Machine-learning estimates, not calculations

## cubic ScF3(110)/tetragonal Si3Ge(112) [diamond structure (110)] interface
ML-estimated r2SCAN+rVV10 results
work of separation W_sep: 1.3 J/m^2

## Fd-3m LiZn(111) on P4/mmm FePt(100)
ML-estimated r2SCAN+rVV10 results
work of separation W_sep: 3.1 J/m^2

## hexagonal AuSn(0001)/orthorhombic RuSb2(010) interface
ML-estimated r2SCAN+rVV10 results
remark: this method failed a lab check: work of separation
work of separation W_sep: 1.4 J/m^2

## I4/mmm NbGa3(101) on Pm-3m TmAu(110)
ML-estimated r2SCAN+rVV10 results
work of separation W_sep: 2.6 J/m^2

## zinc-blende ZnTe(110)/tetragonal AlInAs2(112) [zincblende (110)] interface
ML-estimated r2SCAN+rVV10 results
work of separation W_sep: 1.2 J/m^2

## trigonal TiSe2(0001)/B20 PdGa(111) interface
ML-estimated r2SCAN+rVV10 results
work of separation W_sep: 1.2 J/m^2

## P42/mnm GeO2(100) on I-42m Cu2CdSiTe4(001)
ML-estimated r2SCAN+rVV10 results
work of separation W_sep: 0.4 J/m^2

## bcc Li(110)/cubic MnO(100) interface
ML-estimated r2SCAN+rVV10 results
remark: this method failed a lab check: work of separation
work of separation W_sep: 1.4 J/m^2

## Cmcm NbB(001) on P63/mmc ScAl3C3(0001)
ML-estimated r2SCAN+rVV10 results
remark: this method failed a lab check: work of separation
work of separation W_sep: 2.3 J/m^2

## orthorhombic YGe(111)/trigonal TiS2(0001) interface
ML-estimated r2SCAN+rVV10 results
remark: this method failed a lab check: work of separation
work of separation W_sep: 1.3 J/m^2

## rhombohedral Sb(0001)/WC-type MoP(10-10) interface
ML-estimated r2SCAN+rVV10 results
work of separation W_sep: 0.8 J/m^2

## rhombohedral BiFeO3(11-20)/α-CdP2(100) interface
ML-estimated r2SCAN+rVV10 results
work of separation W_sep: 1.1 J/m^2

## hexagonal SrAgP(10-12)/rhombohedral Bi2Te3(0001) interface
ML-estimated r2SCAN+rVV10 results
work of separation W_sep: 0.6 J/m^2

## hexagonal Dy(10-10)/B2 ErMg(100) interface
ML-estimated r2SCAN+rVV10 results
work of separation W_sep: 2.2 J/m^2

## hexagonal Hf(0001)/rock-salt LiF(100) interface
ML-estimated r2SCAN+rVV10 results
remark: this method failed a lab check: work of separation
work of separation W_sep: 0.6 J/m^2

## A15 Nb3Au(110)/perovskite GdGaO3(100) interface
ML-estimated r2SCAN+rVV10 results
remark: this method failed a lab check: work of separation
work of separation W_sep: 2.7 J/m^2

## P4/mmm FePd(101) on P63/m PrBr3(11-20)
ML-estimated r2SCAN+rVV10 results
remark: this method failed a lab check: work of separation
work of separation W_sep: 0.5 J/m^2

## 1T-PtTe2(0001)/rhombohedral RbSmO2(10-11) interface
ML-estimated r2SCAN+rVV10 results
remark: this method failed a lab check: work of separation
work of separation W_sep: 0.3 J/m^2

## D0a TaNi3(001)/tetragonal Hf3Ge2(111) interface
ML-estimated r2SCAN+rVV10 results
work of separation W_sep: 4.1 J/m^2

## orthorhombic YSi(111)/bcc W(110) interface
ML-estimated r2SCAN+rVV10 results
work of separation W_sep: 3.5 J/m^2

## cubic Mo3Si(111)/fcc Th(111) interface
ML-estimated r2SCAN+rVV10 results
work of separation W_sep: 3.8 J/m^2

## tetragonal ScVO4(100)/tetragonal YPO4(100) interface
ML-estimated r2SCAN+rVV10 results
work of separation W_sep: 1.7 J/m^2

## R32 Ni3S2(21-31) on Fm-3m Al(111)
ML-estimated r2SCAN+rVV10 results
work of separation W_sep: 1.5 J/m^2

## antifluorite Ir2P(100)/rhombohedral Ba3Nb2O8(01-12) interface
ML-estimated r2SCAN+rVV10 results
remark: this method failed a lab check: work of separation
work of separation W_sep: 1 J/m^2

## tetragonal Ni2B(110)/trigonal CaMg2N2(0001) interface
ML-estimated r2SCAN+rVV10 results
remark: this method failed a lab check: work of separation
work of separation W_sep: 2 J/m^2

## Cr(110) on a PtCoO2(01−12) substrate
ML-estimated r2SCAN+rVV10 results
remark: this method has passed no lab check, and failed one on pairs that react
work of separation W_sep: 3.7 J/m^2

## tetragonal Zr9S2(001)/rock-salt NdSb(100) interface
ML-estimated r2SCAN+rVV10 results
work of separation W_sep: 2 J/m^2

## α-V2C(111)/fcc Cu(111) interface
ML-estimated r2SCAN+rVV10 results
work of separation W_sep: 3.3 J/m^2

## β′-NbRu(101)/hexagonal BeO(11-20) interface
ML-estimated r2SCAN+rVV10 results
remark: this method failed a lab check: work of separation
work of separation W_sep: 1.2 J/m^2

## Pt(111) on VN(110) (rock salt structure)
ML-estimated r2SCAN+rVV10 results
remark: this method has passed no lab check, and failed one on pairs that react
work of separation W_sep: 3.4 J/m^2

## La(111) on AlF3(10−10) (rhombohedral trifluoride structure)
ML-estimated r2SCAN+rVV10 results
remark: this method failed a lab check: a work of adhesion's change between two substrates
work of separation W_sep: 1.4 J/m^2

## 1T'-MoTe2(001)/cubic ScN(100) interface
ML-estimated r2SCAN+rVV10 results
remark: this method failed a lab check: work of separation
work of separation W_sep: 0.7 J/m^2